Neural-network predictions (not first-principles results)

| Compound | Space group | Functional | Plasma frequency [eV] |
|---|---|---|---|
| AuCu3Ba2Sb4 | P-4m2 | ML-r2SCAN meta-GGA | 4.3 |
| Au5Ni4Mg5Y2 | P-3m1 | ML-r2SCAN meta-GGA | 4.2 |